# Properties predicted by machine learning (not calculations)

Q: What does ML-r²SCAN+rVV10 with HSE06 band edges give for 1L antimonene supported on chromium(100) (remark: this method failed a lab check)?
A: The n-type Schottky barrier is 1.1 eV.

Q: What does ML-r²SCAN+rVV10 with HSE06 band edges give for P4132 Nb3Al2C(100) on I-4 ZnGa2S4(100) (remark: this method failed a lab check)?
A: The n-type Schottky barrier is 1.5 eV.

Q: What does ML-r²SCAN+rVV10 give for a-HfZrO$_x$ (Hf:Zr = 80:20) (remark: a learned potential made the glass)?
A: The energy of formation ΔE$_f$ is -3.7 eV/atom.

Q: What does ML-r²SCAN+rVV10 give for a-Te$_{0.48}$Zn$_{0.36}$W$_{0.16}$O$_{1.8}$ (remark: a learned potential made the glass)?
A: The mass per unit volume is 5.8 g/cm^3.

Q: What does ML-HSE06 hybrid DFT give for Sc14Mn8AsO32 (Fdd2)?
A: The electronic dielectric constant is 4.5.

Q: What does ML-r2SCAN meta-GGA give for tetragonal HfZn$_2$ (I4/mmm)?
A: The estimated VBM–CBM gap is 0.0 eV.

Task: estimate the ML-r²SCAN+rVV10 result for the tungsten(100) [Pm-3n]/zinc telluride (110) [F-43m] interface (remark: this method failed a lab check).
Answer: interface separation energy 2.1 J m⁻²

Q: What does ML-DFT (PBEsol) give for a (112)-oriented orthorhombic ordered Sc$_{0.75}$Al$_{0.25}$N surface (Immm)?
A: The surface energy per unit area is 1.5 J m⁻².

Q: What does ML-r2SCAN meta-GGA give for trigonal As$_6$O$_8$(O$_2$) (P-31m) (remark: without LO-TO splitting)?
A: The highest-frequency Γ mode without LO–TO splitting is 888 cm⁻¹.

Q: What does ML-r²SCAN+rVV10 give for cubic Cd$_2$Hf$_3$S$_8$ (P4$_3$32)?
A: The bulk modulus K is 55 GPa.

Q: What does ML-DD-RSH-CAM give for the $\mathrm{Te_{Cd}}$ defect in monoclinic ordered CdTe$_{0.5}$Se$_{0.5}$ (Cm) (remark: further charges may be stable)?
A: The E(+/0) - E$_{VBM}$ is 0.8 eV.

Q: What does ML-r2SCAN meta-GGA give for a (31-1)-oriented monoclinic Mg$_{31}$PtC$_{48}$ surface (Cm)?
A: The VBM depth below vacuum is 3.7 eV.

Q: What does ML-r2SCAN meta-GGA give for the neutral $\mathrm{V_{O}}$ defect in triclinic SrSnGe$_3$O$_9$ (P-1) (O-rich)?
A: The formation energy E$_f$ is 3.6 eV.

Task: estimate the ML-r²SCAN+U+rVV10 result for Na3Li3CoBr8 (R-3m).
Answer: estimated VBM–CBM gap 3.0 eV

Task: estimate the ML-r2SCAN meta-GGA result for the neutral $\mathrm{V_{Fe}}$ defect in hexagonal ScFe$_6$Si$_6$ (P6/mmm) (Fe-rich).
Answer: formation energy E$_f$ 1.8 eV

Task: estimate the ML-r²SCAN with HSE06's shift result for amorphous La62Si25Ti13 oxide (remark: a learned potential made the glass; this method failed a lab check).
Answer: estimated Tauc-plot optical bandgap 4.8 eV

Q: What does ML-r2SCAN meta-GGA give for DyNi2Ge2 (I4/mmm)?
A: The formation enthalpy is -0.7 eV/atom.

Q: What does an ML model of a learned potential give for a-Si$_{0.12}$Se$_{0.88}$?
A: The density (d) is 3.7 g/cm^3.

Q: What does ML-r2SCAN meta-GGA give for Fe on 6H-SiC(000-1)?
A: The interface energy per unit area is 4.3 J m⁻².

Task: estimate the ML-r²SCAN+rVV10 with HSE06 band edges result for 1L tin diselenide supported on cobalt disilicide (111) (remark: this method failed a lab check).
Answer: n-type Schottky barrier 0.0 eV

Task: estimate the ML-r2SCAN meta-GGA result for a (010)-oriented orthorhombic Sr$_2$IrGa$_3$ surface (Fmmm).
Answer: vacuum work function 2.2 eV

Q: What does ML-r²SCAN+rVV10 with HSE06 band edges give for the $\mathrm{V_{Se}}$ defect in rhombohedral LaCu$_3$Se$_3$ (R-3) (remark: further charges may be stable)?
A: The E(0/-) - E$_{VBM}$ is 1.5 eV.

Task: estimate the ML-HSE06 hybrid DFT result for O on N's site in CaCN2 (R-3m) (remark: further charges may be stable).
Answer: E(+/0) - E$_{VBM}$ 3.1 eV

Q: What does ML-HSE06 hybrid DFT give for a (11-1)-oriented triclinic Sr(H$_2$PSe$_2$)$_2$ surface (P1) (from the bulk band edges)?
A: The VBM depth below vacuum is 6.1 eV.